Machine-learning estimates, not calculations

## AlB₂ (0001) [P6/mmm]/LaAlO₃ (101̄4) [R3̄c] stack
ML-estimated r²SCAN+rVV10 results
remark: this method failed a lab check: work of separation
work of separation: 1.7 J/m²

## Im-3m Nb(110) on Cmcm ZrSi2(021)
ML-estimated r²SCAN+rVV10 results
work of separation: 3.6 J/m²

## NbO (110) [Pm3̄m]/Cs₂ZrCl₆ (110) [Fm3̄m] stack
ML-estimated r²SCAN+rVV10 results
remark: this method failed a lab check: work of separation
work of separation: 0.7 J/m²

## Na₂S (111) [Fm3̄m]/FeGa₃ (111) [P4₂/mnm] stack
ML-estimated r²SCAN+rVV10 results
work of separation: 0.7 J/m²

## Nb₂Se₃ (101̄) [P2₁/m]/LaPb₃ (110) [Pm3̄m] stack
ML-estimated r²SCAN+rVV10 results
work of separation: 1 J/m²

## Pm-3m Ba3SnO(100) on Cmcm YGe3(010)
ML-estimated r²SCAN+rVV10 results
work of separation: 1.5 J/m²

## Y₃Ge₅ (010) [Fdd2]/Nb₃B₂ (110) [P4/mbm] stack
ML-estimated r²SCAN+rVV10 results
work of separation: 2.9 J/m²

## ScB₂ (112̄0) [P6/mmm]/LaOF (101) [P4/nmm] stack
ML-estimated r²SCAN+rVV10 results
remark: this method failed a lab check: work of separation
work of separation: 1.4 J/m²

## R-3m Bi4Te3(10-14) on Pnma PbCl2(001)
ML-estimated r²SCAN+rVV10 results
work of separation: 0.3 J/m²

## Pm-3m SrHg(100) on P63/mmc Nb2GaC(0001)
ML-estimated r²SCAN+rVV10 results
work of separation: 2.7 J/m²

## FePt (101) [P4/mmm]/Hf₂S (0001) [P6₃/mmc] stack
ML-estimated r²SCAN+rVV10 results
work of separation: 4.4 J/m²

## TmMg (110) [Pm3̄m]/BeF₂ (101̄0) [P3₁21] stack
ML-estimated r²SCAN+rVV10 results
remark: this method failed a lab check: work of separation
work of separation: 1.2 J/m²

## NiAl (110) [Pm3̄m]/Ca₃WO₆ (010) [P2₁/c] stack
ML-estimated r²SCAN+rVV10 results
remark: this method failed a lab check: work of separation
work of separation: 1.4 J/m²

## W (110) [Im3̄m]/Li₃Sb (110) [Fm3̄m] stack
ML-estimated r²SCAN+rVV10 results
remark: this method failed a lab check: work of separation
work of separation: 2.5 J/m²

## YGe₃ (010) [Cmcm]/MoC (101̄0) [P6̄m2] stack
ML-estimated r²SCAN+rVV10 results
work of separation: 3.4 J/m²

## Cu₂GeTe₃ (010) [Imm2]/TiO₂ (110) [P4₂/mnm] stack
ML-estimated r²SCAN+rVV10 results
remark: this method failed a lab check: work of separation
work of separation: 0.2 J/m²

## Cr (110)/TiO₂ (001) (brookite type) interface
ML-estimated r²SCAN+rVV10 results
remark: this method failed a lab check: a work of adhesion's change between two substrates
work of separation: 2.2 J/m²

## R-3m CuAlO2(01-12) on I41/a BaWO4(001)
ML-estimated r²SCAN+rVV10 results
work of separation: 0.9 J/m²

## VNi₃ (001) [I4/mmm]/SrF₂ (110) [Fm3̄m] stack
ML-estimated r²SCAN+rVV10 results
remark: this method failed a lab check: work of separation
work of separation: 0.8 J/m²

## VRh₃ (110) [Pm3̄m]/Cu (110) [Fm3̄m] stack
ML-estimated r²SCAN+rVV10 results
work of separation: 3.9 J/m²

## ZnS (110) [F4̄3m]/Na₂S (110) [Fm3̄m] stack
ML-estimated r²SCAN+rVV10 results
work of separation: 0.6 J/m²

## CuAlS₂ (101) [I4̄2d]/V₂O₅ (001) [P2₁/m] stack
ML-estimated r²SCAN+rVV10 results
work of separation: 0.5 J/m²

## Mn₂Au (001) [I4/mmm]/TaTe₄ (100) [P4/mcc] stack
ML-estimated r²SCAN+rVV10 results
work of separation: 1.8 J/m²

## Ti₄O₅ (001) [I4/m]/Cu₁₅Si₄ (100) [I4̄3d] stack
ML-estimated r²SCAN+rVV10 results
work of separation: 2 J/m²

## Lu (0001) [P6₃/mmc]/TiAlN₂ (001) [P4/mmm] [rock salt (100)] stack
ML-estimated r²SCAN+rVV10 results
work of separation: 2.6 J/m²

## CuGaSe₂ (101) [I4̄2d]/Ag₂GeS₃ (010) [Cmc2₁] stack
ML-estimated r²SCAN+rVV10 results
work of separation: 0.6 J/m²

## TaAs (101) [I4₁md]/LaPd₃ (111) [Pm3̄m] stack
ML-estimated r²SCAN+rVV10 results
work of separation: 2.3 J/m²

## CuAl₂ (110) [I4/mcm]/In (101) [I4/mmm] stack
ML-estimated r²SCAN+rVV10 results
work of separation: 1.4 J/m²

## Al₃Sc (111)/Nb-terminated aluminium diboride-type NbB₂ (0001) interface
ML-estimated r²SCAN+rVV10 results
remark: this method has passed no lab check, and failed one on pairs that react
work of separation: 4 J/m²

## Zr (0001) [P6₃/mmc]/RhSi (111) [P2₁3] stack
ML-estimated r²SCAN+rVV10 results
work of separation: 4.8 J/m²

## SrNbO₃ (010) [Pnma]/CaZn₂As₂ (101̄1) [P3̄m1] stack
ML-estimated r²SCAN+rVV10 results
remark: this method failed a lab check: work of separation
work of separation: 1.1 J/m²

## Pm-3n V3Ge(110) on Cmcm YGe3(010)
ML-estimated r²SCAN+rVV10 results
work of separation: 4.7 J/m²